Predictions of a model fitted to DFT for real and hypothetical materials (not simulated directly):

Calculations on amorphous Si15As14Se61S10 with ML-r2SCAN+rVV10 (remark: a learned potential made the glass) yield a density ρ of 3.64 g cm⁻³.
With ML-r2SCAN+rVV10, we obtain for amorphous (Al2O3)0.7(Nb2O5)0.3 (remark: a learned potential made the glass) a density ρ of 3.84 g cm⁻³.
Calculations on Ga72Ge17Sb11 glass with ML-r2SCAN+rVV10 (remark: a learned potential made the glass) yield a density ρ of 5.68 g cm⁻³.
Calculations on amorphous Si68B23Ti9 oxynitride with 45% N with ML-r2SCAN+rVV10 (remark: a learned potential made the glass) yield a density ρ of 2.64 g cm⁻³.
Calculations on amorphous (WO3)0.473(Y2O3)0.229(La2O3)0.221(B2O3)0.076 with ML-r2SCAN+rVV10 (remark: a learned potential made the glass) yield a density ρ of 5.99 g cm⁻³.
With ML-r2SCAN+rVV10, we obtain for amorphous (MgO)0.5(SiO2)0.36(HfO2)0.14 (remark: a learned potential made the glass) a density ρ of 3.98 g cm⁻³.
Calculations on amorphous (ZnO)0.634(GeO2)0.29(Al2O3)0.075 with ML-r2SCAN+rVV10 (remark: a learned potential made the glass) yield a density ρ of 4.83 g cm⁻³.
With ML-r2SCAN+rVV10, we obtain for amorphous (Al2O3)0.562(TeO2)0.438 (remark: a learned potential made the glass) a density ρ of 4.10 g cm⁻³.
With ML-r2SCAN+rVV10, we obtain for amorphous Hf50Si6As3S41 (remark: a learned potential made the glass) a density ρ of 9.89 g cm⁻³.
With ML-r2SCAN+rVV10, we obtain for amorphous (Ta2O5)0.471(GeO2)0.529 (remark: a learned potential made the glass) a density ρ of 6.26 g cm⁻³.
With ML-r2SCAN+rVV10, we obtain for amorphous (HfO2)0.835(Na2O)0.099(TiO2)0.066 (remark: a learned potential made the glass) a density ρ of 8.26 g cm⁻³.
Calculations on non-crystalline Si-Zr-Mg-O-N (cation ratio Si:Zr:Mg = 57:22:21, N/(N+O) = 0.34) with ML-r2SCAN+rVV10 (remark: a learned potential made the glass) yield a density ρ of 3.46 g cm⁻³.
Calculations on amorphous As32P17Te35S16 with ML-r2SCAN+rVV10 (remark: a learned potential made the glass) yield a density ρ of 4.52 g cm⁻³.
Calculations on amorphous Sb53Sn25Hf15Zn7 oxide with ML-r2SCAN+rVV10 (remark: a learned potential made the glass) yield a density ρ of 6.54 g cm⁻³.
With ML-r2SCAN+rVV10, we obtain for amorphous (Ta2O5)0.439(HfO2)0.489(ZrO2)0.072 (remark: a learned potential made the glass) a density ρ of 8.11 g cm⁻³.
With ML-r2SCAN+rVV10, we obtain for amorphous W30Te70 (at.%) (remark: a learned potential made the glass) a density ρ of 7.32 g cm⁻³.
Calculations on amorphous Hf78Ba17Al5 oxynitride with 15% N with ML-r2SCAN+rVV10 (remark: a learned potential made the glass) yield a density ρ of 8.41 g cm⁻³.
With ML-r2SCAN+rVV10, we obtain for amorphous Si0.68Ca0.32O0.656N0.683 (remark: a learned potential made the glass) a density ρ of 2.87 g cm⁻³.
With ML-r2SCAN+rVV10, we obtain for amorphous Hf48Ti27Al16La9 oxide (remark: a learned potential made the glass) a density ρ of 6.92 g cm⁻³.
With ML-r2SCAN+rVV10, we obtain for amorphous Nb34Ge22As44 (remark: a learned potential made the glass) a density ρ of 6.48 g cm⁻³.
Calculations on Ni46Zr46Cu8 glass with ML-DFT (r2SCAN) (remark: a learned potential made the glass) yield a density ρ of 7.65 g cm⁻³.
With ML-r2SCAN+rVV10, we obtain for amorphous Si75B18Ti7 oxide (remark: a learned potential made the glass) a density ρ of 2.21 g cm⁻³.
With ML-r2SCAN+rVV10, we obtain for amorphous Sb43Ge20S37 (remark: a learned potential made the glass) a density ρ of 4.66 g cm⁻³.
Calculations on amorphous Al39S20Se41 with ML-r2SCAN+rVV10 (remark: a learned potential made the glass) yield a density ρ of 3.40 g cm⁻³.
With ML-DFT (r2SCAN), we obtain for Co77Fe5Si18 glass (remark: a learned potential made the glass) a density ρ of 8.03 g cm⁻³.
With ML-r2SCAN+rVV10, we obtain for amorphous Ge10As13Sb4Te73 (remark: a learned potential made the glass) a density ρ of 5.51 g cm⁻³.
Calculations on Fe67Ga16B17 glass with ML-DFT (r2SCAN) (remark: a learned potential made the glass) yield a density ρ of 7.45 g cm⁻³.
With ML-r2SCAN+rVV10, we obtain for amorphous Bi31As15Se24Te30 (remark: a learned potential made the glass) a density ρ of 6.15 g cm⁻³.
With ML-r2SCAN+rVV10, we obtain for amorphous (Al2O3)0.626(ZnO)0.244(MgO)0.13 (remark: a learned potential made the glass) a density ρ of 3.41 g cm⁻³.
With ML-DFT (r2SCAN), we obtain for Fe42Co39B19 glass (remark: a learned potential made the glass) a density ρ of 7.84 g cm⁻³.
Calculations on amorphous B61P24Sr15 oxide with ML-r2SCAN+rVV10 (remark: a learned potential made the glass) yield a density ρ of 2.64 g cm⁻³.
Calculations on amorphous (TeO2)0.734(La2O3)0.183(SrO)0.083 with ML-r2SCAN+rVV10 (remark: a learned potential made the glass) yield a density ρ of 5.54 g cm⁻³.